Surrogate-model predictions

the body-centered cubic Na(100)/B1 NaH(100) interface was studied in surrogate r2SCAN+rVV10 (remark: this method failed a lab check: work of separation), where its work of interfacial separation equals 0.22 J/m².
Within surrogate r2SCAN+rVV10, the tetragonal HfSiS(001)/hexagonal TaSi2(0001) interface is found to have a work of interfacial separation of 1.03 J/m².
Li(110) on V2C(110) (ζ-Fe2N structure) was studied in surrogate r2SCAN+rVV10 (remark: this method has passed no lab check, and failed one on pairs that react), where its work of separation (WoS) equals 2.24 J/m².
Within surrogate r2SCAN+rVV10, the hexagonal Hf(10-11)/cubic TiRu(110) interface is found to have a work of interfacial separation of 4.33 J/m².